Machine-learning estimates, not calculations

{"formula": "Fm-3m Co2FeSi(110) on Cmcm ScGe(010)", "xc": "estimated r2SCAN+rVV10", "work of separation W_sep [J/m2]": 2.89}
{"formula": "film of VNi3(101) on zinc oxide (0001)A", "xc": "estimated r2SCAN+rVV10", "remark": "this method failed a lab check: work of separation", "work of separation W_sep [J/m2]": 3.8}
{"formula": "film of PdCoO2(01-15) on zinc oxide (10-10)", "xc": "estimated r2SCAN+rVV10", "remark": "this method failed a lab check: work of separation", "work of separation W_sep [J/m2]": 1.61}
{"formula": "film of boron arsenide (111)A on chromium triiodide (0001)", "xc": "estimated r2SCAN+rVV10", "work of separation W_sep [J/m2]": 0.41}
{"formula": "film of zirconium pentatelluride (010) on beryllium telluride (111)A", "xc": "estimated r2SCAN+rVV10", "remark": "this method failed a lab check: work of separation", "work of separation W_sep [J/m2]": 0.38}
{"formula": "film of beryllium(10-11) on bcc tungsten(110)", "xc": "estimated r2SCAN+rVV10", "work of separation W_sep [J/m2]": 4.79}
{"formula": "film of dititanium nitride (111) on uranium trioxide (110)", "xc": "estimated r2SCAN+rVV10", "remark": "this method failed a lab check: work of separation", "work of separation W_sep [J/m2]": 3.38}
{"formula": "film of hafnium(10-10) on iridium oxide (110)", "xc": "estimated r2SCAN+rVV10", "work of separation W_sep [J/m2]": 6.11}
{"formula": "titanium nitride (001) on top of V-terminated vanadium aluminum carbide (0001)", "xc": "estimated r2SCAN+rVV10", "remark": "this method has passed no lab check, and failed one on pairs that react", "work of separation W_sep [J/m2]": 3.14}
{"formula": "film of iron platinum (001) on thorium disulfide (100)", "xc": "estimated r2SCAN+rVV10", "remark": "this method failed a lab check: work of separation", "work of separation W_sep [J/m2]": 2.73}
{"formula": "film of VIr3(110) on iridium oxide (110)", "xc": "estimated r2SCAN+rVV10", "work of separation W_sep [J/m2]": 3.48}
{"formula": "barium(110) on top of ruthenium monosilicide (110)", "xc": "estimated r2SCAN+rVV10", "remark": "this method has passed no lab check, and failed one on pairs that react", "work of separation W_sep [J/m2]": 1.89}
{"formula": "film of silver(100) on ScAuSn(100)", "xc": "estimated r2SCAN+rVV10", "remark": "this method failed a lab check: work of separation", "work of separation W_sep [J/m2]": 1.92}
{"formula": "film of dirhodium phosphide (111) on sodium(111)", "xc": "estimated r2SCAN+rVV10", "work of separation W_sep [J/m2]": 1.47}
{"formula": "aluminum(001) on top of tantalum carbide (001)", "xc": "estimated r2SCAN+rVV10", "remark": "this method has passed no lab check, and failed one on pairs that react", "work of separation W_sep [J/m2]": 1.73}
{"formula": "film of titanium disilicide (021) [Cmcm] on molybdenum phosphide (10-11)", "xc": "estimated r2SCAN+rVV10", "work of separation W_sep [J/m2]": 3.08}
{"formula": "Fm-3m Au(110) on Pm-3m KZnF3(100)", "xc": "estimated r2SCAN+rVV10", "remark": "this method failed a lab check: work of separation", "work of separation W_sep [J/m2]": 0.71}
{"formula": "film of Ce2N2Se(01-11) on magnesium telluride (11-20)", "xc": "estimated r2SCAN+rVV10", "work of separation W_sep [J/m2]": 0.57}
{"formula": "CuPd(110) on Ta2Si(101) (CuAl2 structure)", "xc": "estimated r2SCAN+rVV10", "remark": "this method has passed no lab check, and failed one on pairs that react", "work of separation W_sep [J/m2]": 4.31}
{"formula": "film of BaMg2As2(0001) on cubic lanthanum aluminate (110)", "xc": "estimated r2SCAN+rVV10", "work of separation W_sep [J/m2]": 1.07}
{"formula": "film of TiW(110) [bcc (110)] on yttrium dihydride (111)", "xc": "estimated r2SCAN+rVV10", "work of separation W_sep [J/m2]": 2.27}
{"formula": "Pmc21 ScAlN2(010) [wurtzite (10-10)] on Pnma SrHfO3(001)", "xc": "estimated r2SCAN+rVV10", "work of separation W_sep [J/m2]": 2.15}
{"formula": "film of NdGa2(10-11) on lanthanum yttrium oxide (100)", "xc": "estimated r2SCAN+rVV10", "remark": "this method failed a lab check: work of separation", "work of separation W_sep [J/m2]": 1.53}
{"formula": "Pnma LaLuO3(100) on Fd-3m MgAl2O4(110)", "xc": "estimated r2SCAN+rVV10", "work of separation W_sep [J/m2]": 2.75}